Estimates from a network trained on simulations for materials that may not exist:

Compound, Symmetry, Case, Theory, Remark, Result
tetragonal ZnGa2Se4(100) on a tetragonal LaOCl(001) substrate, -, -, ML-r2SCAN+rVV10 with HSE06 band edges, -, valence offset (film less substrate) 0.94 eV
Fe2Al3Sn, Fd-3m, -, ML-DFT (r2SCAN), -, mean linear thermal expansion at 300 K 14.3 ppm/K
ZnI2, "I4_1/acd, no. 142", -, ML-hybrid DFT (HSE06), -, predicted band gap 3.83 eV
MgS0.4375Se0.5625/Hg0.6875Mg0.3125Se on GaAs(001), -, -, ML-HSE06 + spin-orbit coupling, this method failed a lab check, hole barrier from the first layer into the second -1.27 eV
SrV(YO3)2, R-3, "(0001) surface, from the bulk band edges", ML-hybrid DFT (HSE06), -, ionization energy 3.48 eV
fluorite CaF2(110)/fergusonite GdNbO4(110) stack, -, -, ML-r2SCAN+rVV10, this method failed a lab check, work of separation 1.42 J/m²
SrGeOF4, "Pbcm, no. 57", -, ML-DFT (r2SCAN), -, static dielectric constant 8.3
NiP/Ge(111), -, -, ML-r2SCAN with HSE06 band edges, this method failed a lab check, electron barrier 0.61 eV
MnBi2Se4 (2L), -, -, ML-r2SCAN+rVV10, this method failed a lab check, work of separation 0.296 J/m²
SmSeI, "R-3m, no. 166", -, ML-hybrid DFT (HSE06), -, electronic permittivity 4.95
Bi4Si3O12, "I-43d, no. 220", "neutral oxygen vacancy, O-rich", ML-DFT (r2SCAN), -, formation energy 4.87 eV
hexagonal NbN(10-10)/rhombohedral Th3N4(0001) stack, -, -, ML-r2SCAN+rVV10, this method failed a lab check, work of separation 1.57 J/m²
MgNi(TeO3)2, C2/c, -, ML-r2SCAN+U, -, hole mass 3.5 m_e
TiCo3B2, "R-3m, no. 166", -, ML-DFT (r2SCAN), -, plasma frequency 3.68 eV
Ba3V on amorphous SiO2, -, -, ML-DFT (r2SCAN), a learned potential made the glass; this method failed a lab check, effective work function 2.82 eV
Ni2Cu2H, "Cmce, no. 64", -, ML-DFT (r2SCAN), -, formation energy 0.03 eV per atom
FeOCl (2L), -, -, ML-r2SCAN+rVV10, this method failed a lab check, work of separation 0.222 J/m²
Zr0.52Al0.25Y0.23OxNy glass (N/(N+O) = 0.05), -, -, ML-r2SCAN+rVV10, a learned potential made the glass, Young's modulus 135 GPa
Y4Ta2RuB5, "C2, no. 5", -, ML-DFT (PBEsol), -, phonon-limited resistivity at 300 K 97 μΩ cm
single-layer GaTe supported on ZrSiS, -, -, ML-r2SCAN+rVV10 with HSE06 band edges, this method failed a lab check, electron barrier 1.21 eV
crystalline WN on amorphous SiO2, -, -, ML-DFT (r2SCAN), a learned potential made the glass, unrelaxed work of separation 1.08 J/m²
HfZrTiIr, "Imm2, no. 44", -, ML-DFT (r2SCAN), -, plasma frequency 3.36 eV
largely disordered AlZr gate on a-ZrO2, -, -, ML-DFT (r2SCAN), a learned potential made the glass, unrelaxed work of separation 3.45 J/m²
P-3m1 La2O3(0001) on Pa-3 SrN2O6(110), -, -, ML-r2SCAN+rVV10 with HSE06 band edges, -, valence offset (film less substrate) 2.34 eV